Estimates from a network trained on simulations for possibly hypothetical materials (not first-principles results):

Q: What does ML-r²SCAN with HSE06 band edges give for a zirconium substitutional on yttrium in y-yttrium pyrosilicate (remark: further charges may be stable)?
A: The E(1−/0) - E_VBM is 6.6 eV.

Q: What does ML-DD-RSH-CAM give for P vacancy in MgSiAsP in Cc (remark: further charges may be stable)?
A: The E(1−/0) - E_VBM is 1.3 eV.

Task: estimate the ML-DFT-HSE06 result for a chlorine substitutional on oxygen in triclinic Bi25 Ga1 O39 in No. 1 (remark: further charges may be stable).
Answer: E(1−/0) - E_VBM 3.1 eV

Q: What does ML-r²SCAN with HSE06 band edges give for interstitial phosphorus in monoclinic Li5 P3 Ti1 in No. 15 (remark: further charges may be stable)?
A: The E(1−/0) - E_VBM is 0.9 eV.

Q: What does ML-r²SCAN with HSE06 band edges give for copper at an interstitial site in zinc rhodium oxide spinel (remark: further charges may be stable)?
A: The E(1−/0) - E_VBM is 2.8 eV.

Task: estimate the ML-r²SCAN with HSE06 band edges result for an oxygen vacancy defect in orthorhombic diphosphorus pentoxide in No. 19 (remark: further charges may be stable).
Answer: E(1−/0) - E_VBM 5.3 eV

Task: estimate the ML-DFT-HSE06 result for a zinc substitutional on gallium in orthorhombic magnesium gallate in No. 74 (remark: further charges may be stable).
Answer: E(1−/0) - E_VBM 0.8 eV

Task: estimate the ML-DFT-HSE06 result for an aluminum vacancy defect in orthorhombic Al1 Li1 Se1 Te1 in No. 24 (remark: further charges may be stable).
Answer: E(1−/0) - E_VBM 1.3 eV

Task: estimate the ML-r²SCAN+rVV10 with HSE06 band edges result for P on S's site in WMoS4 in Cmm2 (remark: further charges may be stable).
Answer: E(1−/0) - E_VBM 0.1 eV

Task: estimate the ML-DFT-HSE06 result for an oxygen vacancy defect in trigonal magnesium antimonate in No. 162 (remark: further charges may be stable).
Answer: E(1−/0) - E_VBM 4.3 eV

Task: estimate the ML-r²SCAN+rVV10 with HSE06 band edges result for an arsenic substitutional on phosphorus in triclinic Be6 Ca3 Mg2 P8 Sr1 in No. 2 (remark: further charges may be stable).
Answer: E(1−/0) - E_VBM 1.7 eV

Task: estimate the ML-r²SCAN+rVV10 with HSE06 band edges result for a barium vacancy defect in monoclinic Ba1 Cl2 In2 O6 Sr3 in No. 4 (remark: further charges may be stable).
Answer: E(1−/0) - E_VBM 0.8 eV

Q: What does ML-r²SCAN with HSE06 band edges give for an oxygen vacancy defect in monoclinic sodium orthoborate in No. 14 (remark: further charges may be stable)?
A: The E(1−/0) - E_VBM is 5.4 eV.

Task: estimate the ML-DFT-HSE06 result for a magnesium substitutional on aluminum in half-Heusler LiAlGe (remark: further charges may be stable).
Answer: E(1−/0) - E_VBM 0.0 eV

Task: estimate the ML-r²SCAN with HSE06 band edges result for P on In's site in InP in P63mc (remark: further charges may be stable).
Answer: E(1−/0) - E_VBM 1.6 eV

Task: estimate the ML-DFT-HSE06 result for a vanadium substitutional on copper in rhombohedral Cu1 La1 O2 in No. 166 (remark: further charges may be stable).
Answer: E(1−/0) - E_VBM 3.0 eV

Q: What does ML-r²SCAN+rVV10 with HSE06 band edges give for Li on Mg's site in CdMgTe2 in P-4m2 (remark: further charges may be stable)?
A: The E(1−/0) - E_VBM is 0.3 eV.

Task: estimate the ML-DFT-HSE06 result for a hydrogen vacancy defect in orthorhombic C14H14MnN4O4 in No. 33 (remark: further charges may be stable).
Answer: E(1−/0) - E_VBM 2.2 eV

Q: What does ML-r²SCAN with HSE06 band edges give for a vanadium substitutional on molybdenum in orthorhombic Mo2 O11 P2 in No. 62 (remark: further charges may be stable)?
A: The E(1−/0) - E_VBM is 2.1 eV.

Task: estimate the ML-r²SCAN with HSE06 band edges result for an iodine substitutional on oxygen in triclinic Ca2 O8 Se3 in No. 2 (remark: further charges may be stable).
Answer: E(1−/0) - E_VBM 2.9 eV

Task: estimate the ML-r²SCAN+rVV10 with HSE06 band edges result for a tin substitutional on indium in cubic Ga1 In7 P8 in No. 216 (remark: further charges may be stable).
Answer: E(1−/0) - E_VBM 1.7 eV

Q: What does ML-r²SCAN+rVV10 with HSE06 band edges give for O on F's site in Sc2CF2 in P-3m1 (remark: further charges may be stable)?
A: The E(1−/0) - E_VBM is 0.2 eV.

Task: estimate the ML-r²SCAN with HSE06 band edges result for a lithium substitutional on magnesium in tetragonal Mg5 S4 Se1 in No. 139 (remark: further charges may be stable).
Answer: E(1−/0) - E_VBM 0.4 eV

Q: What does ML-DD-RSH-CAM give for an oxygen vacancy defect in cubic K4 La6 O13 Os1 in No. 206 (remark: further charges may be stable)?
A: The E(1−/0) - E_VBM is 3.5 eV.

Q: What does ML-DFT-HSE06 give for O on Ge's site in GeSiS4 in I-4 (remark: further charges may be stable)?
A: The E(1−/0) - E_VBM is 2.2 eV.

Task: estimate the ML-DFT-HSE06 result for a zinc-on-lutetium antisite in orthorhombic Lu2 O4 Zn1 in No. 44 (remark: further charges may be stable).
Answer: E(1−/0) - E_VBM 0.6 eV

Q: What does ML-DD-RSH-CAM give for a carbon substitutional on arsenic in monoclinic As3 Be2 Sb1 Sn2 in No. 5 (remark: further charges may be stable)?
A: The E(1−/0) - E_VBM is 0.0 eV.

Q: What does ML-DD-RSH-CAM give for a gallium substitutional on tin in monoclinic O3 Sn1 Ti1 in No. 11 (remark: further charges may be stable)?
A: The E(1−/0) - E_VBM is 2.1 eV.

Task: estimate the ML-DFT-HSE06 result for interstitial O in Ca2HfO4 in P4122 (remark: further charges may be stable).
Answer: E(1−/0) - E_VBM 2.7 eV

Task: estimate the ML-r²SCAN with HSE06 band edges result for an aluminum substitutional on silicon in tetragonal Cd2 Ge1 P4 Si1 in No. 82 (remark: further charges may be stable).
Answer: E(1−/0) - E_VBM 0.0 eV

Task: estimate the ML-r²SCAN+rVV10 with HSE06 band edges result for a zinc substitutional on aluminum in rhombohedral Al3 As5 Ba3 in No. 167 (remark: further charges may be stable).
Answer: E(1−/0) - E_VBM 0.2 eV

Q: What does ML-r²SCAN with HSE06 band edges give for a lithium substitutional on cadmium in orthorhombic Cd1 Cs1 O9 P3 in No. 62 (remark: further charges may be stable)?
A: The E(1−/0) - E_VBM is 1.9 eV.